Pr4Cu3Al (#25) | ML-r²SCAN | ΔEf: -0.21 eV/atom
K4CeSb3F16 (#166) | ML-r²SCAN | ΔEf: -3.00 eV/atom